compound; symmetry; system; theory; work function [eV]
PdMoGa2AlMn2; #189; (10-10) surface plane; ML-r²SCAN; 4.50
strontium digermanide (SrGe2); #212; (210) surface plane; ML-r²SCAN; 3.55
cobalt monosilicide (CoSi); #62; (100) surface plane; ML-r²SCAN; 4.63
ScZrBr4; P4/mmm; (101) surface; ML-r²SCAN+rVV10; 3.83
Ga2InCo4Fe4Ta; #119; (116) surface plane; ML-r²SCAN; 4.53
Ta2Zr2C3N; #139; (101) surface plane; ML-r²SCAN; 3.10
Ir4HfCa2Ge3; #115; (001) surface plane; ML-GGA-PBEsol; 2.93
NbW4C4; #12; (11-2) surface plane; ML-r²SCAN; 4.09